| crystal | method | result |
|---|---|---|
| InₓGa₁₋ₓP (x = 0.5)/In₀.₄₃₇₅Al₀.₁₂₅Ga₀.₄₃₇₅As₀.₅P₀.₅ on GaAs(001) | ML-HSE06 + SOC | estimated bandgap of In₀.₄₃₇₅Al₀.₁₂₅Ga₀.₄₃₇₅As₀.₅P₀.₅ 1.55 eV |
| In₀.₅₆₂₅Ga₀.₄₃₇₅As₀.₂₅P₀.₇₅/In₀.₃₇₅Al₀.₀₆₂₅Ga₀.₅₆₂₅As₀.₆₂₅P₀.₃₇₅ on Al₀.₅Ga₀.₅As(001) | ML-HSE06 + SOC | estimated bandgap of In₀.₃₇₅Al₀.₀₆₂₅Ga₀.₅₆₂₅As₀.₆₂₅P₀.₃₇₅ 1.35 eV |
| InₓGa₁₋ₓAs (x = 0.5625)/In₀.₆₈₇₅Al₀.₂₅Ga₀.₀₆₂₅As₀.₉₃₇₅Sb₀.₀₆₂₅ on InP(001) | ML-HSE06 + SOC | estimated bandgap of In₀.₆₈₇₅Al₀.₂₅Ga₀.₀₆₂₅As₀.₉₃₇₅Sb₀.₀₆₂₅ 0.78 eV |
| Al₀.₁₂₅Ga₀.₈₇₅As₀.₅₆₂₅P₀.₄₃₇₅/AlAs on GaAs₀.₁₈₇₅P₀.₈₁₂₅(110) | ML-HSE06 + SOC | estimated bandgap of AlAs 1.46 eV |
| InₓGa₁₋ₓAs (x = 0.375)/InₓAl₁₋ₓAs (x = 0.5625) on GaAs(001) | ML-HSE06 + SOC | estimated bandgap of In₀.₅₆₂₅Al₀.₄₃₇₅As 1.37 eV |
| Ge/Si₁₋ₓGeₓ (x = 0.71875) on Si₀.₈₄₃₇₅Ge₀.₁₅₆₂₅(001) | ML-HSE06 + SOC | estimated bandgap of Si₀.₂₈₁₂₅Ge₀.₇₁₈₇₅ 0.70 eV |
| In₀.₄₃₇₅Al₀.₃₇₅Ga₀.₁₈₇₅As/AlSb on GaSb(001) | ML-HSE06 + SOC | estimated bandgap of AlSb 1.45 eV |
| CdSe₁₋ₓTeₓ (x = 0.625)/ZnₓCd₁₋ₓTe (x = 0.4375) on MgSe₀.₂₅Te₀.₇₅(110) | ML-HSE06 + SOC | estimated bandgap of Zn₀.₄₃₇₅Cd₀.₅₆₂₅Te 1.52 eV |
| InₓAl₁₋ₓAs (x = 0.5625)/ZnSe on InP(001) | ML-HSE06 + SOC | estimated bandgap of ZnSe 1.92 eV |
| InₓGa₁₋ₓP (x = 0.5)/Al₀.₈₁₂₅Ga₀.₁₈₇₅As₀.₆₈₇₅Sb₀.₃₁₂₅ on AlAs₀.₆₈₇₅Sb₀.₃₁₂₅(001) | ML-HSE06 + SOC | estimated bandgap of Al₀.₈₁₂₅Ga₀.₁₈₇₅As₀.₆₈₇₅Sb₀.₃₁₂₅ 1.59 eV |
| GaAs/GaAs₁₋ₓSbₓ (x = 0.9375) on GaSb(001) | ML-HSE06 + SOC | estimated bandgap of GaAs₀.₀₆₂₅Sb₀.₉₃₇₅ 0.520 eV |
| In₀.₆₈₇₅Ga₀.₃₁₂₅As₀.₅₆₂₅P₀.₄₃₇₅/In₀.₃₇₅Al₀.₀₆₂₅Ga₀.₅₆₂₅P on GaAs(001) | ML-HSE06 + SOC | estimated bandgap of In₀.₃₇₅Al₀.₀₆₂₅Ga₀.₅₆₂₅P 2.04 eV |
| CdS₁₋ₓSeₓ (x = 0.6875)/Zn₀.₀₆₂₅Cd₀.₅₆₂₅Mg₀.₃₇₅S₀.₃₇₅Te₀.₆₂₅ on ZnTe(001) | ML-HSE06 + SOC | estimated bandgap of Zn₀.₀₆₂₅Cd₀.₅₆₂₅Mg₀.₃₇₅S₀.₃₇₅Te₀.₆₂₅ 1.71 eV |
| AlₓGa₁₋ₓN (x = 0.8125)/In₀.₁₈₇₅Al₀.₁₈₇₅Ga₀.₆₂₅N on GaN(0001) | ML-HSE06 + SOC | estimated bandgap of In₀.₁₈₇₅Al₀.₁₈₇₅Ga₀.₆₂₅N 2.87 eV |
| InₓGa₁₋ₓAs (x = 0.3125)/Al₀.₅Ga₀.₅As₀.₂₅Sb₀.₇₅ on In₀.₃₇₅Ga₀.₆₂₅As(001) | ML-HSE06 + SOC | estimated bandgap of Al₀.₅Ga₀.₅As₀.₂₅Sb₀.₇₅ 1.08 eV |
| Cd0.75Mg0.25S0.3125Se0.625Te0.0625/In0.75Al0.1875Ga0.0625As on InAs(001) | ML-HSE06 + SOC | estimated bandgap of In₀.₇₅Al₀.₁₈₇₅Ga₀.₀₆₂₅As 0.582 eV |
| Ge/Si₁₋ₓGeₓ (x = 0.46875) on Si₀.₅Ge₀.₅(001) | ML-HSE06 + SOC | estimated bandgap of Si₀.₅₃₁₂₅Ge₀.₄₆₈₇₅ 0.96 eV |
| In0.625Ga0.375As0.5625P0.4375/In0.25Ga0.75As0.375P0.625 on In0.375Al0.625As(001) | ML-HSE06 + SOC | estimated bandgap of In₀.₂₅Ga₀.₇₅As₀.₃₇₅P₀.₆₂₅ 1.21 eV |
| InₓGa₁₋ₓP (x = 0.1875)/AlₓGa₁₋ₓAs (x = 0.8125) on GaAs(001) | ML-HSE06 + SOC | estimated bandgap of Al₀.₈₁₂₅Ga₀.₁₈₇₅As 1.97 eV |
| ZnS₁₋ₓSeₓ (x = 0.625)/In₀.₅Al₀.₅As₀.₅P₀.₅ on GaAs(110) | ML-HSE06 + SOC | estimated bandgap of In₀.₅Al₀.₅As₀.₅P₀.₅ 1.74 eV |
| GaAs₁₋ₓSbₓ (x = 0.4375)/AlSb on MgTe(001) | ML-HSE06 + SOC | estimated bandgap of AlSb 1.24 eV |
| Al₀.₃₇₅Ga₀.₆₂₅As₀.₃₇₅P₀.₆₂₅/AlAs₁₋ₓPₓ (x = 0.75) on In₀.₆₂₅Ga₀.₃₇₅P(001) | ML-HSE06 + SOC | estimated bandgap of AlAs₀.₂₅P₀.₇₅ 1.77 eV |
| InₓAl₁₋ₓP (x = 0.5)/GaAs on GaP(001) | ML-HSE06 + SOC | estimated bandgap of GaAs 1.40 eV |
| InAs₁₋ₓPₓ (x = 0.4375)/GaAs₁₋ₓSbₓ (x = 0.5625) on InP(001) | ML-HSE06 + SOC | estimated bandgap of GaAs₀.₄₃₇₅Sb₀.₅₆₂₅ 0.70 eV |
| ZnₓCd₁₋ₓSe (x = 0.1875)/GaAs₁₋ₓSbₓ (x = 0.3125) on InP(001) | ML-HSE06 + SOC | estimated bandgap of GaAs₀.₆₈₇₅Sb₀.₃₁₂₅ 0.619 eV |
| InₓGa₁₋ₓAs (x = 0.6875)/Al₀.₆₂₅Ga₀.₃₇₅As₀.₄₃₇₅Sb₀.₅₆₂₅ on InP(001) | ML-HSE06 + SOC | estimated bandgap of Al₀.₆₂₅Ga₀.₃₇₅As₀.₄₃₇₅Sb₀.₅₆₂₅ 1.48 eV |
| In₀.₂₅Al₀.₁₂₅Ga₀.₆₂₅As/Al₀.₆₈₇₅Ga₀.₃₁₂₅As₀.₇₅Sb₀.₂₅ on InP(001) | ML-HSE06 + SOC | estimated bandgap of Al₀.₆₈₇₅Ga₀.₃₁₂₅As₀.₇₅Sb₀.₂₅ 1.51 eV |
| ZnₓMg₁₋ₓS (x = 0.375)/GaAs₁₋ₓPₓ (x = 0.875) on Si₀.₂₅Ge₀.₇₅(110) | ML-HSE06 + SOC | estimated bandgap of GaAs₀.₁₂₅P₀.₈₇₅ 1.86 eV |
| In₀.₅Al₀.₃₁₂₅Ga₀.₁₈₇₅As/In₀.₆₂₅Al₀.₃₇₅As₀.₄₃₇₅P₀.₅₆₂₅ on InAs(110) | ML-HSE06 + SOC | estimated bandgap of In₀.₆₂₅Al₀.₃₇₅As₀.₄₃₇₅P₀.₅₆₂₅ 0.96 eV |
| In0.625Ga0.375As/InP on In0.375Al0.625As(001) | ML-HSE06 + SOC | estimated bandgap of InP 1.40 eV |
| GaAs₁₋ₓSbₓ (x = 0.5)/Ge₁₋ₓSnₓ (x = 0.0625) on Ge(110) | ML-HSE06 + SOC | estimated bandgap of Ge₀.₉₃₇₅Sn₀.₀₆₂₅ 0.462 eV |
| ZnTe/AlₓGa₁₋ₓSb (x = 0.1875) on InP(110) | ML-HSE06 + SOC | estimated bandgap of Al₀.₁₈₇₅Ga₀.₈₁₂₅Sb 0.70 eV |